Within ML-r²SCAN, the (10-10) surface plane of Ni3O(OH)4 (#164) (from the bulk band edges) is found to have an E_vac − E_VBM of 4.02 eV. The (10-3) surface of RbSrTaS4 (P21/m) (from the bulk band edges) was studied in ML-r²SCAN, where its E_vac − E_VBM equals 5.67 eV. The (001) surface plane of ZnNi4O5 (#71) (from the bulk band edges) was studied in ML-r2SCAN+U, where its E_vac − E_VBM equals 4.99 eV. Within ML-HSE, the (001) surface plane of Sr2MgTi2O7 (#113) (from the bulk band edges) is found to have an E_vac − E_VBM of 4.66 eV. Within ML-r2SCAN+U, the (10-10) surface plane of Pd2MoO6 (#173) (from the bulk band edges) is found to have an E_vac − E_VBM of 7.13 eV. The (100) surface plane of BiVO4 (#141) (from the bulk band edges) was studied in ML-r²SCAN, where its E_vac − E_VBM equals 7.71 eV. Within ML-HSE, the (111) surface plane of CuNiNO4 (#63) (from the bulk band edges) is found to have an E_vac − E_VBM of 6.33 eV. Within ML-r2SCAN+rVV10, the (110) surface plane of SrYCuTeSe2 (#63) (from the bulk band edges) is found to have an E_vac − E_VBM of 4.81 eV. The (0001) surface plane of CuSn2C2O9 (#174) (from the bulk band edges) was studied in ML-r²SCAN, where its E_vac − E_VBM equals 7.48 eV. The (101) surface plane of CaSrHf2O6 (#121) (from the bulk band edges) was studied in ML-r²SCAN, where its E_vac − E_VBM equals 6.09 eV. Within ML-r2SCAN+rVV10, the (001) surface of V2P4Se13 (Cmmm) (from the bulk band edges) is found to have an E_vac − E_VBM of 5.57 eV. Within ML-r²SCAN, the (012) surface plane of MgGeO3 (#14) (from the bulk band edges) is found to have an E_vac − E_VBM of 7.90 eV. Within ML-HSE, the (011) surface of BaSb2SiSe4 (I222) (from the bulk band edges) is found to have an E_vac − E_VBM of 4.47 eV. The (0001) surface plane of Ga2O3 (#167) (from the bulk band edges) was studied in ML-HSE, where its E_vac − E_VBM equals 7.75 eV. Within ML-r2SCAN+rVV10, the (001) surface plane of ScAsS4 (#12) (from the bulk band edges) is found to have an E_vac − E_VBM of 6.59 eV. Within ML-r2SCAN+U, the (10-1) surface plane of MnMo2O6 (#12) (from the bulk band edges) is found to have an E_vac − E_VBM of 5.95 eV. Within ML-HSE, the (10-14) surface plane of LuNb6Br18 (#148) (from the bulk band edges) is found to have an E_vac − E_VBM of 5.74 eV. Within ML-r²SCAN, the (001) surface plane of Hg3BeTe4 (#121) (from the bulk band edges) is found to have an E_vac − E_VBM of 4.90 eV. Within ML-HSE, the (001) surface of Sr2PtSnO6 (P21/c) (from the bulk band edges) is found to have an E_vac − E_VBM of 4.80 eV. Within ML-HSE, the (131) surface plane of Mg2SnSe4 (#10) (from the bulk band edges) is found to have an E_vac − E_VBM of 5.92 eV. Within ML-HSE, the (010) surface plane of C17H17ClIN3O (#9) (from the bulk band edges) is found to have an E_vac − E_VBM of 5.85 eV. The (0001) surface plane of LiVF6 (#148) (from the bulk band edges) was studied in ML-HSE, where its E_vac − E_VBM equals 11.89 eV. The (111) surface plane of CaCeHfPN5 (#69) (from the bulk band edges) was studied in ML-HSE, where its E_vac − E_VBM equals 5.08 eV. The (101) surface plane of Sr2LaTaO6 (#118) (from the bulk band edges) was studied in ML-r2SCAN+U, where its E_vac − E_VBM equals 4.73 eV. The (21-31) surface of Fe2SiO4 (R-3) (from the bulk band edges) was studied in ML-HSE, where its E_vac − E_VBM equals 5.40 eV. Within ML-r²SCAN, the (101) surface plane of SmBO3 (#62) (from the bulk band edges) (remark: 4f levels left out) is found to have an E_vac − E_VBM of 6.17 eV. The (001) surface of LaC2BrO6 (C2/c) (from the bulk band edges) was studied in ML-HSE, where its E_vac − E_VBM equals 8.48 eV. Within ML-HSE, the (0001) surface plane of RbHf2N3 (#164) (from the bulk band edges) is found to have an E_vac − E_VBM of 1.72 eV. Within ML-HSE, the (10-14) surface plane of Ca6YRh(BO3)6 (#148) (from the bulk band edges) is found to have an E_vac − E_VBM of 6.28 eV. The (10-1) surface plane of BeMnPaO5 (#2) (from the bulk band edges) was studied in ML-r2SCAN+U, where its E_vac − E_VBM equals 5.86 eV. Within ML-HSE, the (100) surface plane of Tm2HgS4 (#62) (from the bulk band edges) (remark: 4f levels left out) is found to have an E_vac − E_VBM of 6.88 eV. Within ML-r2SCAN+rVV10, the (001) surface plane of Ge2CaSnTe4 (#10) (from the bulk band edges) is found to have an E_vac − E_VBM of 4.07 eV.